Machine-learning estimates, not calculations

Compound	Symmetry	Case	Theory	Result
In2O3	Ia-3	nickel migration by the interstitial mechanism, bixbyite, charge +1	surrogate r2SCAN	diffusion barrier 0.67 eV
InP	F-43m	0 state of Cr_i, zinc-blende	ML-predicted HSE06	migration barrier 0.76 eV
Y2O3	Ia-3	Li_Y–V_Y pair with charge -5, bixbyite	ML-r2SCAN	migration barrier 1.86 eV
Rh	Fm-3m	Nb_Rh + V_Rh complex, fcc	estimated r2SCAN	migration barrier 1.8 eV